Task: estimate the ML-r2SCAN result for H dissolved in Pt at 550 K.
Answer: grain boundary segregation free energy -0.14 eV

Task: estimate the ML-r2SCAN result for Sc2InGe2 in P2/c.
Answer: shear modulus 41.6 GPa